Estimated by a model fitted to DFT

{"compound": "HfO2", "space_group": "Pca21", "system": "La on Hf's site next to interstitial Li", "method": "surrogate DFT-HSE06", "remark": "shallow levels aren't counted", "(0/1+) level relative to the valence band maximum [eV]": 0.61}